Surrogate-model predictions for materials that may not exist (not first-principles results).

[ML-r2SCAN] Na8SbNb7O24 (R3): maximum thickness-shear electromechanical coupling coefficient k² = 47.3 %
[ML-r²SCAN and HSE06] Bi5 Gd3 O12 (P1): maximum thickness-shear electromechanical coupling coefficient k² = 4.5 %
[ML-r2SCAN] As1 K3 O4 (Pmn2_1): maximum thickness-shear electromechanical coupling coefficient k² = 12.6 %
[ML-r2SCAN] Be1 Cd1 S2 (Pmc2_1): maximum thickness-shear electromechanical coupling coefficient k² = 1.0 %